{"compound": "Ir3Sb deposited on amorphous HfO2", "method": "ML-r²SCAN", "remark": "a learned potential made the glass", "work of separation W_sep without relaxation [J/m²]": 0.63}
{"compound": "Mg3CuGe2Rh4", "space_group": "C2, No. 5", "method": "ML-r²SCAN", "bulk modulus [GPa]": 135}